Cd2MgNa2Te2Se2 [Cc, monoclinic] was studied in ML-r²SCAN+rVV10, where its me* along c equals 0.206 m₀.
Within ML-r2SCAN, Ta9VO25 [I-4] is found to have a me* along c of 2.25 m₀.
TlF3 [Cmcm] was studied in ML-r2SCAN, where its me* along c equals 0.39 m₀.
MgBaAsF [P-1, triclinic] was studied in ML-r2SCAN, where its me* along c equals 0.80 m₀.
Within ML-r2SCAN, In3AsO7 [C2221, orthorhombic] is found to have a me* along c of 0.220 m₀.
magnesium manganese titanium nitride (Mg2MnTiN4) [P2/m, monoclinic] was studied in ML-r2SCAN, where its me* along c equals 1.29 m₀.
Cu3Nd2K2P2O14 [P-3, trigonal] was studied in ML-r²SCAN+U, where its me* along c equals 8.8 m₀.
Sr3(BO3)2 [R-3c] was studied in ML-r2SCAN, where its me* along c equals 0.42 m₀.
Within ML-r²SCAN+rVV10, cesium cerium gold telluride (CsCeAuTe3) [Cmcm, orthorhombic] is found to have a me* along c of 29 m₀.
zinc cadmium oxide (ZnCd4O5) [I4/m, tetragonal] was studied in ML-r2SCAN, where its me* along c equals 0.158 m₀.
Cr2InRuO6 [F222] was studied in ML-r2SCAN, where its me* along c equals 4.2 m₀.
CaMgSi [P-62m] was studied in ML-r2SCAN, where its me* along c equals 0.30 m₀.